Estimates, from a fitted model

Panel (b): Al₂Be₉Rb₄K₁₂O₂₀, room-temperature ML-estimated static dielectric constant 6.1.